Estimates from a network trained on simulations for materials that may not exist

formula; symmetry; theory; conduction-band effective mass [m_0]
monoclinic URb2SeBr5; #8; ML-r²SCAN+U; 7.9
rhombohedral Al4SiGe3Se4; #166; ML-HSE06 with spin-orbit coupling where it matters, over all directions; 0.42
rhombohedral Ru8HfSi7; #146; ML-r2SCAN; 2.02
orthorhombic FeNaCs2O3; #67; ML-r²SCAN+U; 1.32
orthorhombic InRb5Te4S4; #31; ML-r²SCAN+rVV10; 0.84
Ca6MnTe5; P63/mcm; ML-r2SCAN; 0.76
tetragonal Ga2ZnS4; #82; ML-r2SCAN; 0.261
orthorhombic InSbTe3; #36; ML-r²SCAN+rVV10; 0.29
AgPdLaO4; Imma; ML-r2SCAN; 0.84
monoclinic LiK5I6; #12; ML-r²SCAN+rVV10; 0.34
triclinic C8H9VO5S; #2; ML-r²SCAN+rVV10; 13.4
cubic InKCs2H6; #225; ML-r2SCAN; 0.37
orthorhombic Cr2CaS4; #74; ML-r2SCAN; 0.77
triclinic S3H7CaNO6; #2; ML-r²SCAN+rVV10; 3.6
triclinic Au2AgF8; #2; ML-r²SCAN+rVV10; 9.0
rhombohedral Sn14H18F4I2N2S2; #160; ML-r²SCAN+rVV10; 0.67
monoclinic Li7Mg3As7Ru9O51; #4; ML-r2SCAN; 10.5
triclinic C14H14O4; #2; ML-r2SCAN; 4.9
SrV4O10; Pmm2; ML-r²SCAN+U; 5.0
monoclinic Cd3AgPS6; #9; ML-r2SCAN; 0.261
Cs2CdPdCl6; I4/mmm; ML-r²SCAN+rVV10; 1.02
Ca3GaN3; P21/c; ML-r2SCAN; 0.32
Sr(HS2)(SH); P21; ML-r²SCAN+rVV10; 0.92
monoclinic SrBAsS4; #4; ML-r²SCAN+rVV10; 1.01